Output of a DFT surrogate for known or invented materials

Crystal	Space group	Method	Estimated offset of the absorption onset above the band gap [eV]
CaGe(AsO₄)₂	C2/m, monoclinic	ML-r2SCAN shifted to the HSE06 gap	0.59
S₃₀H₃₄	P-1, triclinic	ML-r2SCAN+rVV10 shifted to the HSE06 gap	0.12
Ca₂ReTcH₁₈	P-31c, trigonal	ML-r2SCAN shifted to the HSE06 gap	0.35
RbTeBS₄	P2₁/m, monoclinic	ML-r2SCAN shifted to the HSE06 gap	0.15
Sr₃Sn₂Hg₃SBr₁₄	Pm, monoclinic	ML-r2SCAN+rVV10 shifted to the HSE06 gap	0.28
BaScAuSe₂S	Cmcm, orthorhombic	ML-r2SCAN+rVV10 shifted to the HSE06 gap	0.30
KTl₂InSe₃	P-1, triclinic	ML-r2SCAN+rVV10 shifted to the HSE06 gap	0.22
Al₂GeTe₄	I-4, tetragonal	ML-r2SCAN+rVV10 shifted to the HSE06 gap	0.60
Sr3AsN	Pm-3m	ML-r2SCAN+rVV10 shifted to the HSE06 gap	0.07
Y2(SO4)3	R-3c	ML-r2SCAN shifted to the HSE06 gap	0.13
Li₃PaMn₇Pt₃O₂₄	R3m, rhombohedral	ML-r2SCAN+U shifted to the HSE06 gap	0.20
Cs₃Li₂TaF₉	P-3m1, trigonal	ML-r2SCAN+U shifted to the HSE06 gap	1.40